## VTe2–ML MoSe2 interface
ML-r²SCAN+rVV10 results
ideal work of separation (unrelaxed): 0.3 J m⁻²

## PbHf0.25Ti0.75O3/CaSnO3 on NaSbO3(001)
an ML model of a dielectric-dependent hybrid + spin-orbit coupling results
remark: this method failed a lab check
barrier height for holes going from PbHf0.25Ti0.75O3 to CaSnO3: 2.0 eV

## elemental bismuth in #225, isolated Si solute atom
ML-r²SCAN results
solution energy E_sol (elemental solute reference): 1.2 eV

## La3NiN in Pm-3m, (310) surface
ML-r²SCAN+rVV10 results
electron work function: 2.5 eV

## Hf in P63/mmc, dilute Au solute
ML-r²SCAN results
solution energy E_sol (elemental solute reference): -0.5 eV

## Ag2Bi3Na4PSe10 in #4
ML-r²SCAN+rVV10 results
average electron effective mass: 0.5 m_e

## As2BaMg2(112) surface in #139, from the bulk band edges
ML-r²SCAN results
IP: 4.0 eV

## Os(0001) on CaWO4(001) (scheelite structure)
ML-r²SCAN+rVV10 with HSE06 band edges results
Φ_Bn: 1.6 eV

## Ba2SrZrH2O4 in P21/c
ML-r²SCAN results
remark: without LO-TO splitting
highest phonon wavenumber at q = 0 (without LO–TO splitting): 1285 1/cm

## Ag6Br8Mg in #7
ML-r²SCAN+rVV10 results
hole effective mass m_p*: 2.3 m_e

## amorphous Zn0.61Ga0.24W0.15O1.42
ML-r²SCAN+rVV10 results
remark: a learned potential made the glass
formation energy E_f: -1.8 eV per atom

## AlSb0.125As0.875/In0.125Al0.375Ga0.5As heterojunction, strained to GaAs0.125P0.875 (001)
ML-HSE06 + spin-orbit coupling results
remark: this method failed a lab check
barrier height for electrons going from AlAs0.875Sb0.125 to In0.125Al0.375Ga0.5As: 0.4 eV

## amorphous HfBNbOxNy (Hf:B:Nb = 61:26:13, O:N = 94:6)
ML-r²SCAN+rVV10 results
remark: a learned potential made the glass
Young's modulus (Y): 120 GPa

## AuScZr2 in #123
ML-r²SCAN results
elastic shear modulus: 41 GPa

## MgTa2O6 in P42/mnm
ML-GGA-PBEsol results
remark: without LO-TO splitting
highest phonon wavenumber at q = 0 (without LO–TO splitting): 873 1/cm

## Br2PdSe2 in #12
ML-r²SCAN+rVV10 results
average electron effective mass: 0.6 m_e